Approximate values from a learned model for materials that may not exist.

When non-crystalline Sn$_{0.45}$In$_{0.43}$W$_{0.12}$O$_{1.905}$ is calculated with ML-DFT (r2SCAN) (remark: a learned potential made the glass), the static dielectric constant is 15.7.
When non-crystalline Se$_{0.31}$S$_{0.69}$ is calculated with ML-DFT (r2SCAN) (remark: a learned potential made the glass), the static dielectric constant is 5.43.